Estimates, from a fitted model

For each compound: ML-estimated elastic constant C11 [GPa]; ML-estimated thermal conductivity [W/(cm K)]
Sn4N2O5 289, 0.105
cobalt copper sulfide (CoCuS2) 144, 0.075
rubidium bismuth fluoride (RbBiF4) 76, 0.0080
Zn0.94Co0.06F2 131, 0.0454
Mo-Mg compound Mo5Mg3 240, 0.244
Zn-Ni compound Zn0.1Ni0.9 277, 0.98
nickel silicide (NiSi4) (Fm-3m) 191, 0.330
Nb6.43Fe6.57 289, 0.147
Li-Al-Pd-Pt compound Li2AlPdPt 156, 0.69
CeCr2Ge2C 251, 0.073
CoIr3Br4 77, 0.0248
La-Ru-Sm compound LaRu4Sm12 72, 0.0090
Mn0.98Mg0.01Ca0.004Sr0.006CO3 222, 0.0389
Ce-Cu-Sn compound CeCu4Sn8 (I4/mmm) 122, 0.164
Mn0.9025Zn0.0475O 220, 0.055
LiNiF3 145, 0.0429
Zr-Cd compound Zr2Cd 150, 0.212
dysprosium aluminum bismuth oxide (Dy3Al8Bi9O30) 194, 0.0151
Na-Cu compound Na0.97Cu0.03 9.1, 1.13
Ag-Mg compound Ag0.9Mg0.1 127, 2.35
Ni0.73Mn0.27 217, 0.61
Ni0.95Pt0.05 265, 1.31
tin rhodium molybdenum chloride (Sn0.8Rh6.32Mo0.66Cl0.22) 343, 0.156
Ia-3d Mn3Al2Ge3S12 103, 0.0169
AgLuICl3 40.4, 0.00492
Mg-Mo compound Mg0.3Mo0.7 253, 0.253
In-Pt-Sc compound InPt2Sc 168, 0.286
TeRu 196, 0.171
K2Mg2Se3O12 99, 0.0204
SbI2.92H0.08 17.7, 0.00433
Tb-Cu-Ga compound TbCu10.95Ga1.05 174, 0.51
Nb2Te9Ga2Zn 55, 0.0133